Crystal; Symmetry; System; Theory; Remark; Result
Zn3Sn(011) slab; #2; -; ML-DFT-r2SCAN; -; work function 4.2 eV
MgTa3Al4ZnNi3Ir; P-1; -; ML-r2SCAN, quasi-harmonic to first order; -; direction-averaged linear expansion coefficient α_L(300 K) computed with the r2SCAN functional 8 10⁻⁶/K
SrCo2(AsO4)2; #148; -; ML-HSE06, on the structure from r2SCAN+U; -; optical permittivity ε_opt 3.4
CaTi2S4; #12; -; ML-DFT (LDA); -; compression modulus 74 GPa
a-Nb2O5-Al2O3-ZrO2 (molar ratio 60.7:17.9:21.4); -; -; ML-r2SCAN+rVV10; a learned potential made the glass; Young's modulus (Y) 83 GPa
Ba9La2Hf6NpO27; #156; -; ML-DFT-HSE06; -; predicted band-gap energy 4.0 eV
Rh(001) on orthorhombic perovskite-type NaTaO3(001); -; -; ML-r2SCAN+rVV10; this method failed a lab check; work of separation (WoS) 1.4 J/m2
In9P2NO21; Cm; (100) surface; ML-DFT-r2SCAN; -; γ_surf 0.8 J/m2
a-WO3-Ta2O5-GeO2 (molar ratio 64.2:21.2:14.5); -; -; ML-r2SCAN+rVV10; a learned potential made the glass; Young's modulus (Y) 50 GPa
LaLuSiO5; #14; -; ML-DFT-r2SCAN; -; heat of formation -3.6 eV atom⁻¹
TbZn(100) on NbP(103); -; -; ML-r2SCAN+rVV10; this method failed a lab check; work of interfacial separation 3.1 J/m2
SrHfN2; #166; Li substitutional on Sr, at the defect's most favorable μ limit; ML-r2SCAN with HSE06 band edges; further charges may be stable; energy of defect formation with the Fermi level at the gap centre 0.9 eV
a-SiO2/a-HfO2 (oxide layer: 75% Pm + 25% In); -; -; ML-DFT-r2SCAN; "a learned potential made the glass; this method failed a lab check; the HfO2 is largely crystalline"; threshold voltage shift ΔV_th -0.46 V
Co(0001)/ML GeSe contact; -; -; ML-r2SCAN+rVV10; -; unrelaxed separation energy per unit area 2.5 J/m2
amorphous Si46Mg36Ta10Sr8 oxide; -; -; ML-DFT-r2SCAN; a learned potential made the glass; predicted bandgap with tail states 4.2 eV
ErPtSn(11-21) slab; #189; -; ML-RPBE; -; RPBE adsorption energy of H -0.4 eV
AlAs0.375Sb0.625/InP on GaSb(001); -; -; ML-HSE06 + spin-orbit coupling; this method failed a lab check; conduction-band offset (InP minus AlAs0.375Sb0.625) -0.7 eV
Na3PtGa3O8; #193; -; ML-DFT-r2SCAN; -; hole effective mass 4 m_e
a-Si0.51B0.41Al0.08O1.41N0.23; -; -; ML-r2SCAN+rVV10; a learned potential made the glass; ΔE_form -2.5 eV atom⁻¹
Li13Cu3O9(001) slab; #136; -; ML-DFT-r2SCAN; -; ionization potential 3.4 eV
InZrTe2; R3m; -; ML-r2SCAN+rVV10; -; predicted band-gap energy 0.0 eV
Y3FeAl3Ge2; #39; -; ML-DFT-r2SCAN; -; electron-phonon resistivity at 300 K 94 uOhm cm
F-43m ZnS(110) on R-3c Al2O3(01-12); -; -; ML-r2SCAN+rVV10 with HSE06 band edges; -; valence-band offset (ZnS minus Al2O3) 2.4 eV
interface of Si0.59375Ge0.40625 with GaAs, (001) orientation, at the in-plane lattice constant of GaAs0.75P0.25; -; -; ML-HSE06 + spin-orbit coupling; this method failed a lab check; valence-band offset (Si0.59375Ge0.40625 minus GaAs) 0.1 eV